Crystal, Space group, Case, Method, Remark, Result
Bi₂Ca₃I₂Mg, R3̄, (0001)-oriented surface, ML-r²SCAN+rVV10, -, E_vac − E_VBM 4.55 eV
Mn4Al12Ga7Si, P-1, -, ML-r2SCAN, -, free-carrier plasma frequency 2.44 eV
Ta₅B₆(010) on a LaTe(100) substrate, -, -, ML-r²SCAN+rVV10, this method failed a lab check, work of separation 2.16 J/m^2
"Ge₀.₉₀₆₂₅Si₀.₀₉₃₇₅/Ge₀.₃₇₅Si₀.₆₂₅ interface, (001) orientation, at the in-plane lattice constant of Si₀.₅Ge₀.₅", -, -, ML-HSE06 + SOC, this method failed a lab check, valence band discontinuity ΔE_v (positive if higher in Si₀.₀₉₃₇₅Ge₀.₉₀₆₂₅) 0.51 eV
C₂Cu₂Ni₃Ti₂, I4̄2m, -, ML-r2SCAN, -, bulk resistivity at room temperature 34.6 μΩ cm
amorphous TmTaO4 on InGaAs2, -, -, ML-r²SCAN with hybrid band edges, a learned potential made the glass; this method failed a lab check; 4f levels left out, electron injection barrier 2.53 eV
Ir₃RuSc₄, Pmmm, -, ML-r2SCAN, -, shear modulus 82 GPa
"β-Al₀.₂₅In₀.₂₅Ga₁.₅O₃/β-Al₀.₇₅In₀.₅Ga₀.₇₅O₃ interface, (010) orientation, at the in-plane lattice constant of β-Al₀.₂₅Ga₁.₇₅O₃", -, -, an ML model of a dielectric-dependent hybrid + SOC, this method failed a lab check, valence band discontinuity ΔE_v (positive if higher in β-Al₀.₂₅In₀.₂₅Ga₁.₅O₃) -0.04 eV